# Estimates from a network trained on simulations for possibly hypothetical materials

- amorphous Si26Ge6Se68: ML-HSE06 (remark: a learned potential made the glass) estimated gap without tail states 2.76 eV
- amorphous Si0.44Sc0.26Ta0.22La0.08O1.509N0.287: ML-r2SCAN (remark: a learned potential made the glass) estimated gap with tail states 3.23 eV
- amorphous (Al2O3)0.408(SiO2)0.592: ML-r2SCAN (remark: a learned potential made the glass) estimated gap with tail states 4.48 eV
- amorphous In24Se51Te25: ML-r²SCAN+D3 (remark: a learned potential made the glass) estimated gap without tail states 1.21 eV
- amorphous Sb14Se55S31 (at.%): ML-r²SCAN+D3 (remark: a learned potential made the glass) estimated gap without tail states 1.38 eV
- amorphous (SiO2)0.849(Sc2O3)0.075(SrO)0.075: ML-HSE06 (remark: a learned potential made the glass) estimated gap with tail states 5.72 eV
- Si–Ta–O–N glass (26.7 at.% Si, 7.5 at.% Ta, 52.6 at.% O and 13.1 at.% N): ML-r2SCAN (remark: a learned potential made the glass) estimated gap with tail states 2.61 eV
- amorphous Si0.96La0.04O1.54N0.293: ML-r2SCAN (remark: a learned potential made the glass) estimated gap with tail states 3.69 eV
- amorphous Ga13Si10As27Se50 (at.%): ML-HSE06 (remark: a learned potential made the glass) estimated gap without tail states 2.22 eV
- amorphous Si6Ge6Te88: ML-HSE06 (remark: a learned potential made the glass) estimated gap without tail states 1.24 eV
- amorphous Si0.65Sc0.29Y0.06O1.09N0.49: ML-r2SCAN (remark: a learned potential made the glass) estimated gap with tail states 3.27 eV
- La–Si–Ti–O glass (25.6 at.% La, 10.5 at.% Si, 1.5 at.% Ti and 62.4 at.% O): ML-r2SCAN (remark: a learned potential made the glass) estimated gap with tail states 4.07 eV
- amorphous (SiO2)0.52(Al2O3)0.227(Ta2O5)0.107(TiO2)0.147: ML-r2SCAN (remark: a learned potential made the glass) estimated gap with tail states 3.22 eV
- amorphous Si14As39Sb16Te31 (at.%): ML-HSE06 (remark: a learned potential made the glass) estimated gap without tail states 1.46 eV
- amorphous Ge0.48Mg0.46Ti0.06O1.101N0.293: ML-HSE06 (remark: a learned potential made the glass) estimated gap with tail states 3.73 eV
- amorphous Si13As26Te21Se40 (at.%): ML-r²SCAN+D3 (remark: a learned potential made the glass) estimated gap without tail states 1.55 eV